Estimates, from a fitted model

# ML-estimated Young's modulus E [GPa]; ML-estimated volume per atom V₀ [Å³]; ML-estimated Debye θ [kelvin]; ML-estimated enthalpy of formation [eV/atom]; ML-estimated thermal conductivity [W/(cm K)]
Er0.667Yb0.667Gd0.04Lu0.627Si2O7 = 190 12.6 476 -3.5 0.0421
Ge0.08Si0.92C = 430 10.5 1058 -0.33 1.33
Zr0.5Ta0.5C0.91 = 490 11.9 634 -1.0 0.348
BaFe1.69Ni0.31As2 = 100 21 291 -0.66 0.0198
ZrCoVWTbC5 = 310 11.4 527 -0.45 0.110
Mg0.42Cu0.58 = 90 15.2 335 -0.10 1.10
Co1.6Fe0.4O3 = 200 9.7 531 -1.3 0.092
Cr4W5 = 360 14.0 441 0.05 0.92
Ni5Ta = 260 11.8 402 -0.25 0.265
BSbH9C3 = 13 11.0 235 -0.06 0.0230
Ti4HfGe4N [Fm-3m] = 240 14.9 455 -0.9 0.095
Hf0.14Ta0.86 = 170 18.7 241 -0.03 0.290
InZr4CN4 = 270 13.3 484 -1.5 0.103
CuRh = 190 12.8 359 0.03 0.59
Ti2P3 = 200 15.4 572 -1.0 0.087
Zr0.85Ti0.15 = 100 22 274 -0.06 0.161